triclinic Mg3CrO6 [P-1, No. 2]
functional: ML-r²SCAN shifted to the HSE06 gap
ideal solar cell efficiency for a 0.5 μm thick absorber with direct absorption only: 12.5 %

orthorhombic KPd3Sn3 [Pmmn, No. 59]
functional: ML-r2SCAN
lowest volume plasmon energy E_p: 11.8 eV

orthorhombic K5CaOsO4 [Pnma, No. 62]
functional: ML-r2SCAN
cohesive energy E_c: 3.78 eV atom⁻¹

monoclinic Cu2ZnSiTe3S [Cm, No. 8], Mg incorporated on the Cu sublattice, in the growth environment that most promotes this defect
functional: ML-r²SCAN with HSE06 band edges
remark: further charges may be stable
ΔE_f(q = 0) with the Fermi energy at the VBM: 1.86 eV